Learned estimates of DFT results for materials that may not exist

ML-r²SCAN+rVV10 shifted to the HSE06 gap predicts that C12H10BiBr3N2 (space group P-1) has a direct absorption at 589 nm of 0 per μm.
ML-r²SCAN+U+rVV10 shifted to the HSE06 gap predicts that Tl2CoCl4 (space group P21/m) has a direct absorption at 589 nm of 0 per μm.
ML-r²SCAN+rVV10 shifted to the HSE06 gap gives Rb2PbBr6 (space group Fm-3m) a direct absorption at 589 nm of 7 per μm.
ML-r²SCAN shifted to the HSE06 gap predicts that InIO3 (space group R3m) has a direct absorption at 589 nm of 0 per μm.
ML-r²SCAN shifted to the HSE06 gap predicts that BaNb4O11 (space group P6322) has a direct absorption at 589 nm of 0 per μm.
ML-r²SCAN+rVV10 shifted to the HSE06 gap predicts that TlNaAs2Se4 (space group C2) has a direct absorption at 589 nm of 4 per μm.
ML-r²SCAN+rVV10 shifted to the HSE06 gap gives Te24O49 (space group P1) a direct absorption at 589 nm of 0 per μm.
ML-r²SCAN+rVV10 shifted to the HSE06 gap predicts that NiInSiSe4 (space group I-4) has a direct absorption at 589 nm of 4 per μm.